Rough figures, taken from calculations and perturbed at random.

For the LaCuOS (102)/AlAs (110) interface, approximate r2SCAN+rVV10 with HSE06 band edges gives the VBM of LaCuOS relative to AlAs as -0.3 eV.
For the Σ5(310) Mo GB co-doped with C (interstitial position 1 and compact substitutional position) and O (interstitial position 2), approximate HSE06 (Ansatz, on a learned potential's structure, mesh ang: 32) gives the segregation energy normalised per defect as -1.79 eV.
For the lowest energy found relative to the nearest-neighbour configuration for defects 4.52 Å apart in charge state -2 of a Zn-vacancy complex in diamond cubic Si (Fd-3m), approximate r²SCAN yields about 1.47 eV.
As for monolayer MgI2 stacked on monolayer HfS2 (remark: this method failed a lab check: barrier for holes), the VBM of HfS2 relative to MgI2 with approximate r2SCAN+rVV10 with HSE06 band edges comes out at -0.03 eV.
When vacancy-mediated Ni diffusion on the Ta sublattice in bcc Ta (Im-3m) is treated with approximate r²SCAN, the activation energy of diffusion is about 3.94 eV.
Based on approximate HSE, the E_bind (neutral defects, positive means attraction) for C at the As position paired with a vacancy on the As sublattice in cubic GaAs (remark: v_As can rearrange into a lower defect) is estimated at 1.13 eV.
For vacancy-mediated Si diffusion on the In sublattice in zincblende InP (F-43m, charge state -2), approximate HSE gives the highest transition-state energy among solute hops as about 2.57 eV.
